Surrogate-model predictions

Calculations on a substitutional B impurity at the Cd site paired with a substitutional Si impurity at the Cd site in cadmium telluride with ML-predicted HSE06 hybrid DFT yield a binding energy (B_Cd⁺¹ + Si_Cd⁺² ⇌ (B_Cd–Si_Cd)⁺³, energy released on pairing) of -0.33 eV.
With ML-estimated HSE06 hybrid DFT, we obtain for a substitutional Be impurity at the Si site paired with a substitutional Te impurity at the N site in β-silicon nitride a binding energy (Be_Si⁻¹ + Te_N⁺¹ ⇌ (Be_Si–Te_N)⁰, energy released on pairing) of 2.88 eV.
With ML-HSE06 hybrid DFT, we obtain for a substitutional C impurity at the Al site paired with a substitutional Sr impurity at the Al site in α-alumina a binding energy (C_Al⁻³ + Sr_Al⁻¹ ⇌ (C_Al–Sr_Al)⁻⁴, energy released on pairing) of -0.41 eV.
With ML-estimated HSE06 hybrid DFT, we obtain for a substitutional As impurity at the Mo site paired with a substitutional As impurity at the Mo site in 2H-molybdenum disulfide (#194) (remark: shallow levels aren't counted) a (0/-1) defect level below the bottom of the conduction band of 0.79 eV.
Calculations on Mo migration by the vacancy mechanism in SiC (P63mc) (4H, on C's site, paired with a vacancy of C, charge 0) with ML-predicted r2SCAN meta-GGA yield a migration barrier of 5.14 eV.
Calculations on Lu on Hf's site next to interstitial C in monoclinic HfO2 (P21/c) with ML-HSE06 hybrid DFT (remark: shallow levels aren't counted) yield a (+3/0) defect level below the bottom of the conduction band of 2.62 eV.
With ML-estimated r2SCAN meta-GGA, we obtain for Bi migration by the interstitial mechanism in SiGe (F-43m) (ordered zinc-blende, charge +1) a migration barrier of 1.48 eV.
With surrogate HSE06 hybrid DFT, we obtain for a substitutional C impurity at the Si site paired with a substitutional Mn impurity at the Si site in zircon (ZrSiO₄) (remark: shallow levels aren't counted) a (-2/-4) defect level above the top of the valence band of 6.31 eV.